Q: What does ML-DFT-r2SCAN give for a-ZrO2 covered by WPt (remark: a learned potential made the glass; this method failed a lab check)?
A: The effective gate work function φ_m,eff is 4.43 eV.